Surrogate-model predictions

crystal; space group; case; method; migration barrier [eV]
BAs; F-43m; V_B-mediated Ca_B diffusion, zinc-blende, charge state -4; surrogate r2SCAN meta-GGA; 3.77
Cu2O; Pn-3m; B_i diffusion, cuprite, charge state +1; ML-r2SCAN meta-GGA; 0.8
GaP; F-43m; Si_i diffusion, zinc-blende, charge state +2; estimated HSE06 hybrid DFT; 1.27
Co; P6_3/mmc; V_Co-mediated Ni_Co diffusion, hcp; ML-estimated r2SCAN meta-GGA; 0.81